# Machine-learning estimates for known or invented materials

compound & method & remark & form. energy [eV/atom] \\
\hline
non-crystalline Ta0.5Mg0.38Si0.12O1.87 & ML-r2SCAN & a learned potential made the glass & -3.0 \\
non-crystalline As0.23Te0.77 & ML-r2SCAN+D3 & a learned potential made the glass & 0.1 \\
non-crystalline Ge0.14As0.43Se0.43 & ML-r2SCAN+D3 & a learned potential made the glass & 0.0 \\
non-crystalline SiSrYOxNy (Si:Sr:Y = 53:37:10, O:N = 77:23) & ML-r2SCAN & a learned potential made the glass & -2.7 \\
amorphous Si86Sr11Mn3 oxide & ML-r2SCAN & a learned potential made the glass & -3.0 \\
amorphous Mg63S37 oxynitride with 12% N & ML-r2SCAN & a learned potential made the glass & -2.5 \\
non-crystalline Ta0.55Ge0.27Mg0.18O2.095 & ML-r2SCAN & a learned potential made the glass & -2.7 \\
non-crystalline Si0.41La0.3Al0.29O1.705 & ML-r2SCAN & a learned potential made the glass & -3.3 \\